# Output of a DFT surrogate for known or invented materials (not simulated directly)

Within ML-r2SCAN+U+rVV10, Mn$_{4}$Ta$_{2}$O$_{9}$ in Cc, #9 is found to have an estimated band gap of 2.95 eV. Ca$_{2}$Zn in Pnma, #62 was studied in ML-r2SCAN+rVV10, where its estimated band gap equals 0.00 eV. CdIn2GeP4 in I-4 was studied in ML-r2SCAN+rVV10, where its estimated band gap equals 1.03 eV. Within ML-r2SCAN, tristrontium dinitride in C2/m, #12 is found to have an estimated band gap of 0.70 eV. Within ML-r2SCAN, BaCaCoN$_{2}$ in C2/m, #12 is found to have an estimated band gap of 0.46 eV. Ta$_{12}$Mn$_{2}$Nb$_{3}$Mo$_{14}$Ir$_{2}$ in P$\bar{4}$2m, #111 was studied in ML-r2SCAN, where its estimated band gap equals 0.00 eV. Within ML-r2SCAN, HfTi$_{2}$Rh$_{2}$ in P4/mbm, #127 is found to have an estimated band gap of 0.00 eV. YSc$_{5}$Ni in Cmcm, #63 was studied in ML-r2SCAN, where its estimated band gap equals 0.00 eV.